Values estimated by a neural network for real and hypothetical materials

[ML-DFT-r2SCAN] hexagonal Ca5As3O12Cl in P-6m2: modulus of rigidity (G) = 34 GPa
[ML-DFT-r2SCAN] ThAg3Ge2 in P63/mmc: modulus of rigidity (G) = 31 GPa